ML-DFT (r2SCAN) gives Ru₃Sb in contact with HfO₂ (remark: a learned potential made the glass; this method failed a lab check) an effective work function of 4.5 eV.